formula & space group & theory & result \\
\hline
Cu2HgO4 & Cmm2 & ML-DFT-r2SCAN & electronic permittivity by r2SCAN 10.9 \\
LaDy3S6 & P21/m & ML-DFT-HSE06 & electronic permittivity 5.99 \\
Pb(SCB)Cl & P21/m & ML-DFT-r2SCAN & electronic permittivity by r2SCAN 6.38 \\
Sr3ZrFe7F31 & C2/m & ML-DFT-HSE06 & electronic permittivity 2.36 \\
Ba3CaSb2O9 & P-3m1 & ML-r2SCANh & electronic permittivity 3.80 \\
NaAl5S8 & C2/m & ML-DFT-HSE06 & electronic permittivity 5.35 \\
CsSe & P63/mmc & ML-DFT-HSE06 & electronic permittivity 3.52 \\
TmGa3(BO3)4 & R32 & ML-DFT-HSE06 & electronic permittivity 3.20 \\
ScV4Zn3Sn3BiF24 & C2 & ML-r2SCAN+U and HSE06 & electronic permittivity 2.79 \\
Na2Er2B2SeO10 & C2/c & ML-DFT-HSE06 & electronic permittivity 3.07 \\
Sc12TiAg8O24 & Cm & ML-DFT-r2SCAN & electronic permittivity by r2SCAN 4.93 \\
Mg3ZrO5 & C2/m & ML-DFT-HSE06 & electronic permittivity 3.26 \\
Ca3ZnNb2O9 & Cm & ML-DFT-HSE06 & electronic permittivity 4.12 \\
La3YO6 & R-3 & ML-DFT-HSE06 & electronic permittivity 3.69 \\
Ca6Ga2As2Se5 & R3m & ML-DFT-r2SCAN & electronic permittivity by r2SCAN 7.38 \\
SrCa2Si3O9 & C2/c & ML-r2SCANh & electronic permittivity 2.69 \\
Zr3O7 & P21/c & ML-DFT-r2SCAN & electronic permittivity by r2SCAN 4.80 \\
BaSrBiNbO6 & P222 & ML-DFT-HSE06 & electronic permittivity 4.83 \\
KAlF4 & P4/mmm & ML-DFT-HSE06 & electronic permittivity 1.89 \\
BaAu2SnSe4 & C2221 & ML-DFT-r2SCAN & electronic permittivity by r2SCAN 7.67 \\
K18Cd11Sn9SbHS39 & P1 & ML-DFT-r2SCAN & electronic permittivity by r2SCAN 4.28 \\
ScGa2N3 & I4/mmm & ML-DFT-r2SCAN & electronic permittivity 7.71 \\
CsCrTi2O8 & Pnma & ML-r2SCAN+U and HSE06 & electronic permittivity 3.53 \\
BaAu2GeSe4 & Pc & ML-DFT-r2SCAN & electronic permittivity 7.23 \\
ordered Ga0.5In0.5F3 & R-3 & ML-DFT-HSE06 & electronic permittivity 2.18 \\
Ga2RhO4 & I41/a & ML-r2SCAN and PBEsol+U & electronic permittivity 6.62 \\
BaCu2S2 & Pnma & ML-DFT-r2SCAN & electronic permittivity 8.1 \\
Ca3Nb4CoO14 & Fd-3m & ML-DFT-r2SCAN & electronic permittivity 5.43 \\
PtH2S4O14 & P21/c & ML-r2SCAN+rVV10 and HSE06 & electronic permittivity 2.64 \\
In6Ga2Si3P2Se23 & P21/c & ML-DFT-HSE06 & electronic permittivity 6.11 \\
Ca4VBi2AsO12 & P42/nmc & ML-DFT-r2SCAN & electronic permittivity 4.48 \\
CsLiS & P4/nmm & ML-r2SCANh & electronic permittivity 3.66 \\